Pd(111)/BaO-terminated BaTiO3(001) by ML-r²SCAN+rVV10 with HSE06 band edges -> Ec − EF at the interface 2.38 eV
CuZn(110)/SnO2(100) by ML-r²SCAN+rVV10 with HSE06 band edges -> Ec − EF at the interface -0.40 eV